# A fitted model's guesses for materials that may not exist (not calculations)

According to ML-r2SCAN, PtGe23N32 in R-3m has a distance to the next conduction band of 0.17 eV.

According to ML-r2SCAN, Ca9La3Sc16Zn6Ir2 in R-3m (remark: probably metallic, and in good metals electrons carry most of the heat) has a minimum lattice thermal conductivity of 0.558 W/(m K).

At the ML-r2SCAN+rVV10 shifted to the HSE06 gap level, AgBr2Cl in Cm shows a refractive index at long wavelengths of 2.41.

At the ML-r2SCAN level, Mg4Cu2Bi in I-4m2 shows a width of hyperbolic range of 0.000 eV.